Estimated by a model fitted to DFT

1. Pm-3m TiIr3(110) on I-42d CuBSe2(101): estimated r2SCAN+rVV10 (remark: this method failed a lab check: work of separation) separation work 2.65 J/m2
2. Ag(100)/ZrSiSe(001) junction: estimated r2SCAN+rVV10 separation work 0.85 J/m2
3. IrO2(100)/Ca3SnO(110) junction: estimated r2SCAN+rVV10 (remark: this method failed a lab check: work of separation) separation work 2.49 J/m2
4. SiO2(100) [P43212]/Bi2Se3(0001) junction: estimated r2SCAN+rVV10 separation work 0.8 J/m2
5. Li(100)/ScAl3C3(10-12) junction: estimated r2SCAN+rVV10 (remark: this method failed a lab check: work of separation) separation work 1.92 J/m2
6. TiC(100)/LaRu2(110) junction: estimated r2SCAN+rVV10 separation work 3.1 J/m2
7. Ag(001) on TaN(11−20) (ε-TaN type): estimated r2SCAN+rVV10 (remark: this method has passed no lab check, and failed one on pairs that react) ideal work of separation (W_sep) 1.3 J/m2
8. Pt(111) on FeB-type TiSi(210): estimated r2SCAN+rVV10 (remark: this method has passed no lab check, and failed one on pairs that react) ideal work of separation (W_sep) 4.33 J/m2
9. IrGe(011)/Pd4S(110) junction: estimated r2SCAN+rVV10 separation work 3.13 J/m2
10. CoAl(110)/Ni2Si(100) junction: estimated r2SCAN+rVV10 separation work 3.78 J/m2
11. Pm-3m VIr3(110) on P-3m1 HfSe2(0001): estimated r2SCAN+rVV10 (remark: this method failed a lab check: work of separation) separation work 1.42 J/m2
12. Fm-3m ScSe(100) on Fd-3m NdMg2(100): estimated r2SCAN+rVV10 separation work 1.21 J/m2
13. P-6m2 WC(10-11) on Fdd2 Ag2O3(010): estimated r2SCAN+rVV10 (remark: this method failed a lab check: work of separation) separation work 7.81 J/m2
14. CoAl(110)/Y2BiO2(101) junction: estimated r2SCAN+rVV10 separation work 1.6 J/m2
15. Pt(111)/Ta5Ge3(101) junction: estimated r2SCAN+rVV10 separation work 5.35 J/m2
16. Pm-3m HfIr3(111) on Pa-3 PdSb2(111): estimated r2SCAN+rVV10 separation work 3.03 J/m2
17. GeS(100)/MgCN2(11-20) junction: estimated r2SCAN+rVV10 separation work 0.39 J/m2
18. HfB2(11-20)/Ni(100) junction: estimated r2SCAN+rVV10 separation work 4.24 J/m2
19. Ag(111) on trigonal boria-type B2O3(01−11): estimated r2SCAN+rVV10 (remark: this method failed a lab check: a work of adhesion's change between two substrates) ideal work of separation (W_sep) 0.34 J/m2
20. HfC(100)/AuSn(10-11) junction: estimated r2SCAN+rVV10 separation work 1.64 J/m2
21. PdSb2(100)/PtGe2(101) junction: estimated r2SCAN+rVV10 separation work 1.71 J/m2
22. NiGe(101)/PrH2(111) junction: estimated r2SCAN+rVV10 separation work 2.14 J/m2
23. BaS3(101)/GaAs(111)B junction: estimated r2SCAN+rVV10 separation work 0.9 J/m2
24. Pnma ZrGe(010) on C2/c Ta6S(100): estimated r2SCAN+rVV10 separation work 3.2 J/m2
25. NiSb(10-11)/TiN(100) junction: estimated r2SCAN+rVV10 separation work 1.96 J/m2
26. trigonal La2O3(01-11)/Bi2O2Te(101) junction: estimated r2SCAN+rVV10 separation work 0.8 J/m2
27. P6/mmm LaCu2(0001) on Pm-3m FeRh(100): estimated r2SCAN+rVV10 separation work 3.62 J/m2
28. ThRh3(100)/CaHCl(001) junction: estimated r2SCAN+rVV10 (remark: this method failed a lab check: work of separation) separation work 0.58 J/m2
29. Pt(100)/WSi2(110) junction: estimated r2SCAN+rVV10 separation work 4.99 J/m2
30. Ti8C5(01-12)/LiAlGe(110) junction: estimated r2SCAN+rVV10 (remark: this method failed a lab check: work of separation) separation work 2.41 J/m2
31. Fm-3m TiN(100) on Pm-3m Ti3AlN(110): estimated r2SCAN+rVV10 separation work 3.63 J/m2
32. Nb2C(100)/AlInAs2(001) [zincblende (100)] junction: estimated r2SCAN+rVV10 (remark: this method failed a lab check: work of separation) separation work 2.59 J/m2